Machine-learning estimates for known or invented materials (not simulated directly):

We ran ML-HSE06 on a learned potential's paths on Br$_\text{i}$ migration in Ba$_{2}$AuO$_{2}$Br in #166 (ion charge: 2, path: the easiest) and found that its E$_{mig}$ is 0.5 eV.
When F$_\text{i}$ migration in NaThSe$_{2}$F in #11 (ion charge: -1, path: the easiest) is calculated with ML-HSE06 on a learned potential's paths, the E$_{mig}$ is 0.5 eV.
When nitrogen diffusion via vacancies in ordered Al$_{0.75}$Sc$_{0.25}$N in #221 (path: the easiest) is calculated with ML-r2SCAN on a learned potential's paths, the E$_{mig}$ is 2.9 eV.
We ran ML-r2SCAN+rVV10 on a learned potential's paths on lithium diffusion via vacancies in Li$_{2}$GeSe$_{3}$ in #9 (ion charge: 1, path: the easiest) and found that its E$_{mig}$ is 0.4 eV.
When Bi migration by the vacancy mechanism in Ra2Bi3 in Immm (path: the easiest) is calculated with ML-r2SCAN+rVV10 on a learned potential's paths, the E$_{mig}$ is 0.4 eV.
When oxygen diffusion via vacancies in La$_{3}$GdO$_{6}$ in #206 (ion charge: -2, path: the easiest) is calculated with ML-r2SCAN on a learned potential's paths, the E$_{mig}$ is 0.7 eV.
We ran ML-HSE06 on a learned potential's paths on nitrogen diffusion via vacancies in YAl$_{3}$N$_{4}$ in #8 (ion charge: -3, path: the easiest) and found that its E$_{mig}$ is 1.2 eV.
When sodium diffusion via vacancies in NaAgGa$_{2}$S$_{4}$ in #82 (ion charge: 2, path: the easiest) is calculated with ML-HSE06 on a learned potential's paths, the E$_{mig}$ is 0.5 eV.
We ran ML-r2SCAN on a learned potential's paths on Sc migration by the interstitial mechanism in ScGa7P8 in F-43m (charge: 2, path: the easiest) and found that its E$_{mig}$ is 1.3 eV.
When In migration by the interstitial mechanism in Sr2InSi in Amm2 (path: the easiest) is calculated with ML-r2SCAN on a learned potential's paths, the E$_{mig}$ is 0.4 eV.
We ran ML-HSE06 on a learned potential's paths on barium diffusion via vacancies in BaCuSi$_{4}$O$_{10}$ in #9 (ion charge: 2, path: the easiest) and found that its E$_{mig}$ is 1.9 eV.
We ran ML-r2SCAN on a learned potential's paths on Cu migration by the vacancy mechanism in Zr2GaCu2 in Pm-3m (path: the easiest) and found that its E$_{mig}$ is 0.8 eV.
When magnesium diffusion via vacancies in HfMg$_{2}$TiAl$_{3}$N$_{7}$ in #11 (ion charge: 2, path: the easiest) is calculated with ML-r2SCAN on a learned potential's paths, the E$_{mig}$ is 2.0 eV.
We ran ML-r2SCAN on a learned potential's paths on antimony diffusion via vacancies in Sc$_{7}$VSb$_{8}$ in #225 (path: the easiest) and found that its E$_{mig}$ is 2.0 eV.
When indium diffusion via vacancies in InSbO$_{4}$ in #109 (ion charge: 2, path: the easiest) is calculated with ML-r2SCAN on a learned potential's paths, the E$_{mig}$ is 2.1 eV.
We ran ML-r2SCAN+rVV10 on a learned potential's paths on Sb migration by the vacancy mechanism in SbSe in P-3m1 (path: the easiest) and found that its E$_{mig}$ is 1.1 eV.